Estimated by a model fitted to DFT

At the estimated HSE06 level, a S(C)-N(C) pair in 3C-SiC (remark: shallow levels aren't counted) shows a charge-state transition level (3+/2+) referenced to the VBM of 1.77 eV.
At the ML-estimated HSE06 level, C on Si's site next to Ca on Si's site in alpha-quartz SiO2 [P3221] (remark: shallow levels aren't counted) shows a charge-state transition level (0/-) referenced to the VBM of 2.48 eV.
At the surrogate HSE06 level, a Ga(i)-Hf(Ga) pair in wurtzite GaN [No. 186] (remark: shallow levels aren't counted) shows a charge-state transition level (4+/2+) referenced to the VBM of 1.52 eV.
At the ML-estimated HSE06 level, a N(i)-Zn(Si) pair in c-Si (remark: shallow levels aren't counted) shows a charge-state transition level (0/-) referenced to the VBM of 0.48 eV.
According to ML-HSE06, a K(i)-Mg(Hf) pair in ferroelectric orthorhombic HfO2 (remark: shallow levels aren't counted) has a charge-state transition level (+/-) referenced to the VBM of 1.02 eV.
According to estimated HSE06, a vacancy of Zr next to interstitial Ni in monoclinic ZrO2 [P21/c] (remark: shallow levels aren't counted) has a charge-state transition level (2-/3-) referenced to the VBM of 3.33 eV.